Rough figures, taken from calculations and perturbed at random

Task: estimate the approximate HSE06 result for F on O's site next to F on O's site in monoclinic ZrO2 (P21/c).
Answer: (+/0) donor level below the conduction band 0.29 eV

Task: estimate the approximate HSE06 result for a N–Sn defect pair (N$_\text{i}$–Sn$_\text{Hf}$) in monoclinic HfO$_{2}$ (remark: N_i(-3) can rearrange into a lower defect; the host may rearrange around N_i(-3); N_i can rearrange into a lower defect).
Answer: association energy for Sn$_\text{Hf}^{0}$ + N$_\text{i}^{3-}$ → (Sn$_\text{Hf}$–N$_\text{i}$)$^{3-}$ (> 0 is attractive) 0.75 eV

Q: What does approximate HSE06 give for Al on Si's site next to F on O's site in ZrSiO4 (I41/amd)?
A: The association energy for Al$_\text{Si}^{0}$ + F$_\text{O}^{+}$ → (Al$_\text{Si}$–F$_\text{O}$)$^{+}$ (> 0 is attractive) is 0.42 eV.

Task: estimate the approximate HSE06 result for C on Si's site next to a vacancy of Si in 3C-SiC (F-43m) (remark: C_Si–v_Si(+1) can rearrange into a lower defect; C_Si–v_Si can rearrange into a lower defect).
Answer: (+/0) donor level above the valence band 0.18 eV

Q: What does approximate HSE06 give for P$_\text{i}$ migration in Ga1 N1 (P6$_{3}$mc) (wurtzite, charge state +3)?
A: The E$_{mig}$ within the (0 0 1) plane is 0.76 eV.

Q: What does approximate HSE06 give for Si on Hf's site next to a vacancy of O in HfSiO4 (I41/amd) (remark: some electrons of v_O(-3) may be the host's own)?
A: The association energy for E$_{F}$ at the CBM (> 0 is attractive) is -1.04 eV.

Q: What does approximate r2SCAN give for interstitial vanadium diffusion in ordered Si$_{0.5}$Ge$_{0.5}$ (F$\bar{4}$3m) (ordered zinc-blende, charge state +2, unpaired electrons: 3)?
A: The 3D migration energy barrier E$_{m}$ is 1.25 eV.

Task: estimate the approximate HSE06 result for C on O's site next to N on O's site in beta-Ga2O3 (C2/m).
Answer: association energy for neutral defects (> 0 is attractive) 1.89 eV